These calculated values have been blurred a little, so none is exact

Compound, Space group, Case, Method, Remark, Position of the 0/-1 level above the VBM [eV]
HfZrO4, Pc, "Al_Zr-Sr_Hf complex, an ordered alloy", approximate HSE06, the host may rearrange around Al_Zr–Sr_Hf(0); the host may rearrange around Al_Zr–Sr_Hf(-1), 0.86